compound & symmetry & system & functional & remark & result \\
\hline
orthorhombic Ga2O7Sr3 & No. 63 & - & ML-r2SCAN meta-GGA & - & predicted band-gap energy 1.85 eV \\
hexagonal Ta & No. 194 & dilute Er impurity & ML-r2SCAN meta-GGA & - & solution energy relative to the elemental solute 1.47 eV \\
Ta3Os on amorphous HfO2 & - & - & ML-r2SCAN meta-GGA & a learned potential made the glass & work of separation W_sep without relaxation 3.47 J/m^2 \\
orthorhombic Br3Na7O2 & No. 70 & - & ML-r2SCAN+rVV10 & - & electron effective mass 0.35 m_0 \\